Surrogate-model predictions

Within ML-r2SCAN+rVV10, Ce(111) on MgO(110) (remark: this method failed a lab check: a work of adhesion's change between two substrates) is found to have an interfacial cleavage energy of 2.26 J/m².
Within ML-r2SCAN+rVV10, ThSe(100) on a BaSnO3(100) substrate (remark: this method failed a lab check: work of separation) is found to have a work of separation (WoS) of 4.14 J/m².
Within ML-r2SCAN+rVV10, Al(111) on B-terminated ScB2(0001) (remark: this method has passed no lab check, and failed one on pairs that react) is found to have an interfacial cleavage energy of 3.65 J/m².
DyH2(111) on a PrMg(111) substrate was studied in ML-r2SCAN+rVV10, where its work of separation (WoS) equals 1.32 J/m².
Within ML-r2SCAN+rVV10, YCu5(10-10) on a Ru5Si3(010) substrate is found to have a work of separation (WoS) of 3.79 J/m².
Within ML-r2SCAN+rVV10, Ba3SnO(100) on a TiTc(110) substrate is found to have a work of separation (WoS) of 2.05 J/m².
CoGe2(201) on a Ta2B(101) substrate was studied in ML-r2SCAN+rVV10, where its work of separation (WoS) equals 3.93 J/m².
Within ML-r2SCAN+rVV10, Zr2Se(010) on a hexagonal MoTe2(0001) substrate (remark: this method failed a lab check: work of separation) is found to have a work of separation (WoS) of 1.09 J/m².